Estimated by a model fitted to DFT

1. monoclinic HfO2, N-on-O substitution as a nearest neighbour of N on the O sublattice: estimated HSE06 binding energy (positive if they attract) (N_O(-1) + N_O(+2) → N_O–N_O(+1)) 2.34 eV
2. zinc-blende SiC, B_Si-Ni_i complex: ML-predicted HSE06 association energy for B_Si(0) + Ni_i(+1) → B_Si–Ni_i(+1) 1.89 eV